# Neural-network predictions for real and hypothetical materials (not calculations)

- N9V5 (#8): ML-hybrid DFT (HSE06) predicted energy band gap 0.12 eV
- MnO6PbRhV (#146): ML-hybrid DFT (HSE06) predicted energy band gap 1.90 eV
- Ag3FrNa2P2 (#166): ML-hybrid DFT (HSE06) predicted energy band gap 1.15 eV
- InBiC2O6F2 (P-1): ML-hybrid DFT (HSE06) predicted energy band gap 5.43 eV
- Li3Ag3Te2Se4 (P21/c): ML-hybrid DFT (HSE06) predicted energy band gap 0.90 eV
- Ba5O4Sr5Ta4 (#164): ML-DD-r2SCANH with spin-orbit coupling predicted energy band gap 0.22 eV
- Ba2ZnReO6 (I4/m): ML-hybrid DFT (HSE06) predicted energy band gap 1.19 eV
- Ga6O14Sr5 (#36): ML-DD-RSH-CAM with spin-orbit coupling predicted energy band gap 6.59 eV
- Se2TeY2 (#62): ML-hybrid DFT (HSE06) predicted energy band gap 0.70 eV
- O3SbTl (#163): ML-DD-RSH-CAM with spin-orbit coupling predicted energy band gap 3.96 eV
- Cl4ORe (#79): ML-hybrid DFT (HSE06) predicted energy band gap 1.92 eV
- C10H18Al2N2O12 (#5): ML-hybrid DFT (HSE06) predicted energy band gap 6.54 eV
- C2H8AgSr2O4Re (P-1): ML-hybrid DFT (HSE06) predicted energy band gap 3.69 eV
- Ag5CaO6Sb (#163): ML-hybrid DFT (HSE06) predicted energy band gap 1.38 eV
- AgAuGa2O6SeZn3 (#2): ML-hybrid DFT (HSE06) predicted energy band gap 1.38 eV
- BaNa2O7Ta2 (#139): ML-hybrid DFT (HSE06) predicted energy band gap 3.55 eV
- Mg3UN4 (P2/c): ML-hybrid DFT (HSE06) predicted energy band gap 2.72 eV
- Pb3As2Se2S4 (R-3m): ML-hybrid DFT (HSE06) predicted energy band gap 0.70 eV
- Ag3As4AuF24 (#147): ML-hybrid DFT (HSE06) predicted energy band gap 2.40 eV
- F6MgMoRb (#163): ML-hybrid DFT (HSE06) predicted energy band gap 4.48 eV
- As4CaO16Si2 (#38): ML-G0W0 with spin-orbit coupling predicted energy band gap 6.58 eV
- KTbPdO3 (C2/m): ML-GW (G0W0 from r2SCAN) (remark: 4f levels left out) predicted energy band gap 2.38 eV
- MnP2Se6 (#146): ML-hybrid DFT (HSE06) predicted energy band gap 0.65 eV
- BaI2·2H2O (#15): ML-hybrid DFT (HSE06) predicted energy band gap 4.89 eV
- AlO11Sc3Sn3 (#2): ML-DD-r2SCANH with spin-orbit coupling predicted energy band gap 4.06 eV
- Bi7Ni (#14): ML-hybrid DFT (HSE06) predicted energy band gap 0.00 eV
- Ca2ZnN2 (I4/mmm): ML-hybrid DFT (HSE06) predicted energy band gap 1.62 eV
- O9Sb2Ti3 (#14): ML-hybrid DFT (HSE06) predicted energy band gap 3.29 eV
- Gd2H4O (#174): ML-hybrid DFT (HSE06) predicted energy band gap 3.41 eV
- Br5InRb2 (#107): ML-hybrid DFT (HSE06) predicted energy band gap 3.48 eV
- Ba2C4N4O4 (#2): ML-GW (G0W0 from r2SCAN) predicted energy band gap 7.22 eV
- O13P3Sr5 (#176): ML-hybrid DFT (HSE06) predicted energy band gap 3.14 eV